Formula; Space group; System; Theory; Remark; Result
PtCo2Ga4; R-3m; (01-12) surface; ML-r²SCAN; -; E_vac − E_F 4.55 eV
rhombohedral BeCu15SbPb; R-3m, No. 166; -; ML-r2SCAN+rVV10; -; compression modulus 128 GPa
cubic lithium cadmium germanide Li2CdGe; F-43m, No. 216; -; ML-r2SCAN+rVV10; -; compression modulus 51.2 GPa
TlBiS2(01-12) [R-3m]/NbPd3(001) [I4/mmm] junction; -; -; ML-r2SCAN+rVV10; this method failed a lab check; work of separation W_sep 2.60 J/m²
Ta4WMo5; P4/mmm; (211) surface; ML-r²SCAN; -; E_surf 3.33 J/m²
film of Y5Ge3 on Cd2SeTe(001); -; -; ML-r²SCAN; -; interfacial energy γ -1.30 J/m²
tetragonal La12Zn14Ga2IrPt7; P-42m, No. 111; -; ML-r²SCAN; -; estimated band-gap energy 0.00 eV
Os3Pt gate electrode on a-Al2O3, with 7 O/nm² at the interface; -; -; ML-r²SCAN; a learned potential made the glass; unrelaxed work of separation 1.45 J/m²
Y3RuIr2; P-3m1; (10-12) surface; ML-RPBE; -; E_ads of OH (RPBE) -1.51 eV
triclinic Li7Mg7Al24InN32; P-1, No. 2; -; ML-r2SCAN+rVV10; -; formation enthalpy -1.37 eV/atom
orthorhombic strontium scandium technetium antimonide SrSc2Tc2Sb; Cmcm, No. 63; -; ML-r2SCAN, from the Fermi surface; -; average plasma frequency 2.89 eV
cubic intermetallic MgCuBi; F-43m, No. 216; (110) face; an ML model of the study of adsorption in HSE06 (starting from r2SCAN+rVV10's structures); -; CO adsorption energy (HSE06) -0.78 eV